Properties predicted by machine learning for materials that may not exist (not calculations).

With ML-r2SCAN meta-GGA, we obtain for Ti2CCo(211) (Fm-3m) a work function of 3.62 eV. With ML-r2SCAN meta-GGA, we obtain for Li2Ga3B3SbH9 (P4) a shear modulus of 9.7 GPa.